{"formula": "NbAu₂–CdZnTe₂(001) interface", "xc": "ML-r²SCAN", "interface energy per unit area [J m-2]": 1.04}
{"formula": "non-crystalline 65SrO-25CaO-7TiO₂-3SiO₂ (mol%)", "xc": "ML-r²SCAN with HSE06's shift", "remark": "a learned potential made the glass; this method failed a lab check", "predicted band gap energy by the Tauc method [eV]": 4.10}
{"formula": "CuAuBi₃", "sg": "P2₁/m, #11", "case": "(101)-oriented surface", "xc": "ML-BEEF-vdW, on RPBE's structures", "E_ads(O) from BEEF-vdW [eV]": 0.95}
{"formula": "Hg₀.₃₁₂₅Zn₀.₆₂₅Cd₀.₀₆₂₅S₀.₆₂₅Se₀.₃₇₅/AlAs heterojunction (substrate: InP(001))", "xc": "ML-HSE06+SOC", "remark": "this method failed a lab check", "conduction band offset (AlAs relative to Hg₀.₃₁₂₅Zn₀.₆₂₅Cd₀.₀₆₂₅S₀.₆₂₅Se₀.₃₇₅) [eV]": 0.72}
{"formula": "LaScO₃/LaAl₀.₅Sc₀.₅O₃ heterojunction (substrate: CaHfO₃(001))", "xc": "an ML model of a dielectric-dependent hybrid+SOC", "remark": "this method failed a lab check", "conduction band offset (LaAl₀.₅Sc₀.₅O₃ relative to LaScO₃) [eV]": 0.05}
{"formula": "CsTlCl₄", "sg": "Pnna, #52", "xc": "ML-r²SCAN+rVV10", "remark": "without LO-TO splitting", "highest Γ-point phonon frequency [1/cm]": 307}
{"formula": "Si₃Ge(112) [diamond structure (110)]/YAlO₃(001)", "xc": "ML-r²SCAN+rVV10", "remark": "this method failed a lab check", "work of separation [J m-2]": 1.97}
{"formula": "Fd-3m YNi2(100) on Fm-3m MgO(100)", "xc": "ML-r²SCAN+rVV10", "remark": "this method failed a lab check", "work of separation [J m-2]": 1.11}